Estimates, from a fitted model

For each compound: ML-estimated electrical resistivity [μΩ cm]; ML-estimated bulk modulus [GPa]; ML-estimated modulus of rigidity [GPa]; ML-estimated formation enthalpy [eV/atom]; ML-estimated thermal expansion coefficient [10⁻⁶ K⁻¹]
Ca5Sc6Ge7 = 108 67 46.9 -0.8 13.9
SbZr = 114 100 54 -0.9 10.5
SiTi2 = 38.8 140 99 -0.72 9.8
GaMn2Pd = 120 110 43.0 -0.37 16.4
IrYb3 = 79 49 17.7 -0.51 16.9
PrLiSi (P4/nmm) = 139 58 39.9 -0.61 13.2
OsPdSi = 140 230 84 -0.41 9.1
Ca0.99Eu0.01CuBi = 54 51 31.2 -0.50 17.7
Ca2RbSe2 = 41.5 30 14.5 -1.8 23.5
Cd2PW2Hf5 (P4/mbm) = 87 150 76 -0.44 7.9
Nb3.9Si0.1 = 28.1 180 36.5 -0.06 7.7
Mo2Pd8PrRe4Si2 = 128 220 76 -0.36 8.8
FeRuSi = 103 210 101 -0.40 10.2
BiPtTm = 122 120 47.8 -1.1 10.2
PAlPd2 = 51 140 40.5 -0.72 13.2
C3Nd2Y2 = 134 77 29.0 -0.49 8.4
DyAl2Au (Cmcm) = 33.0 100 56 -0.69 13.4
Na(RuO3)2 = 238 90 41.6 -1.1 12.2
MoO = 46.7 230 97 -1.4 7.2